ML estimates for possibly hypothetical materials (not simulated directly)

- MgTaO3F (P21): ML-r2SCAN with spin–orbit coupling bandgap (r2SCAN, SOC included) 4.80 eV
- Na₄SrHg₃I₃F₉ (C2/m, #12): ML-r2SCAN with spin–orbit coupling bandgap (r2SCAN, SOC included) 1.96 eV